Estimated by a model fitted to DFT

Within estimated r²SCAN+rVV10, P42/nmc ZrO2(001) on Ia-3 Lu2O3(100) is found to have a work of separation of 2.2 J/m². Within estimated r²SCAN+rVV10, tetragonal Ba2ZrS4(001) covered by orthorhombic MoP2(021) (remark: this method failed a lab check: work of separation) is found to have a work of separation of 0.7 J/m². Pnma NiGe(101) on Cmcm DyCl3(010) was studied in estimated r²SCAN+rVV10 (remark: this method failed a lab check: work of separation), where its work of separation equals 0.6 J/m². monoclinic Ni3Sn4(100) covered by cubic Ti3AlC(111) was studied in estimated r²SCAN+rVV10, where its work of separation equals 3.3 J/m². tetragonal FePt(101) covered by cubic TbHg(100) was studied in estimated r²SCAN+rVV10, where its work of separation equals 3.4 J/m². cubic ScPtSb(100) covered by tetragonal HgI2(001) was studied in estimated r²SCAN+rVV10, where its work of separation equals 1.2 J/m². tetragonal PbTiO3(100) covered by hexagonal WSe2(0001) was studied in estimated r²SCAN+rVV10, where its work of separation equals 0.4 J/m². Within estimated r²SCAN+rVV10, P42/mnm TaO2(101) on Fm-3m Ca(111) is found to have a work of separation of 1.7 J/m². Pm-3m LuPd(111) on Pm-3m SrMg(100) was studied in estimated r²SCAN+rVV10, where its work of separation equals 2.4 J/m². Within estimated r²SCAN+rVV10, hexagonal ZrB2(11-20) covered by hexagonal NbN(10-10) is found to have a work of separation of 2.8 J/m². Within estimated r²SCAN+rVV10, a film of Sr(111) on SrMoO4(112) (scheelite structure) (remark: this method failed a lab check: a work of adhesion's change between two substrates) is found to have a work of separation of 0.9 J/m². Within estimated r²SCAN+rVV10, Ccce AuSn4(010) on Fm-3m PtSn2(110) is found to have a work of separation of 1 J/m². cubic Y3Al5O12(100) covered by tetragonal PbTiO3(100) was studied in estimated r²SCAN+rVV10, where its work of separation equals 1.8 J/m². tetragonal LaCuOS(102) covered by cubic LiI(100) was studied in estimated r²SCAN+rVV10, where its work of separation equals 0.5 J/m². F-43m BAs(110) on I41/amd Mg2NF(001) was studied in estimated r²SCAN+rVV10, where its work of separation equals 0.6 J/m². cubic YPt2(111) covered by trigonal PtSe2(0001) was studied in estimated r²SCAN+rVV10, where its work of separation equals 2 J/m². tetragonal Sn(110) covered by cubic NdPt2(111) was studied in estimated r²SCAN+rVV10, where its work of separation equals 2.6 J/m². cubic K(110) covered by orthorhombic Ti6Ge5(010) was studied in estimated r²SCAN+rVV10, where its work of separation equals 1.1 J/m². orthorhombic Ru5Si3(100) covered by tetragonal RuO2(100) was studied in estimated r²SCAN+rVV10, where its work of separation equals 2.8 J/m². cubic GeTe(111) covered by orthorhombic RuGa2(010) was studied in estimated r²SCAN+rVV10, where its work of separation equals 1.5 J/m². Within estimated r²SCAN+rVV10, tetragonal GeO2(100) covered by hexagonal SrAgP(10-10) is found to have a work of separation of 0.7 J/m². hexagonal WS2(0001) covered by trigonal Li2CeP2(0001) was studied in estimated r²SCAN+rVV10, where its work of separation equals 0.4 J/m². Ir(001) on KTaO3(110) (cubic perovskite structure) was studied in estimated r²SCAN+rVV10 (remark: this method failed a lab check: a work of adhesion's change between two substrates), where its work of separation equals 1.3 J/m². Within estimated r²SCAN+rVV10, hexagonal CdSe(0001)B covered by hexagonal Zn(0001) (remark: this method failed a lab check: work of separation) is found to have a work of separation of 0.8 J/m². Pm-3m ScAl3(110) on P63/mmc Hf(10-11) was studied in estimated r²SCAN+rVV10, where its work of separation equals 3.4 J/m². tetragonal PbF4(001) covered by hexagonal BN(0001) was studied in estimated r²SCAN+rVV10, where its work of separation equals 0.4 J/m². Hf(0001) on Ta-ended Ta2AlC(0001) (211 MAX structure) was studied in estimated r²SCAN+rVV10 (remark: this method has passed no lab check, and failed one on pairs that react), where its work of separation equals 4.8 J/m². Within estimated r²SCAN+rVV10, trigonal Ti3O(0001) covered by orthorhombic CaTi2O4(001) is found to have a work of separation of 3 J/m². cubic CoCr2O4(110) covered by cubic MgAu(100) was studied in estimated r²SCAN+rVV10 (remark: this method failed a lab check: work of separation), where its work of separation equals 2.3 J/m². Within estimated r²SCAN+rVV10, orthorhombic GeAsSe(001) covered by orthorhombic Ni2Ge(100) (remark: this method failed a lab check: work of separation) is found to have a work of separation of 1.1 J/m². hexagonal CuS(0001) covered by cubic Pt(100) was studied in estimated r²SCAN+rVV10, where its work of separation equals 2.6 J/m². tetragonal MgF2(100) covered by orthorhombic InBr(010) was studied in estimated r²SCAN+rVV10, where its work of separation equals 0.2 J/m².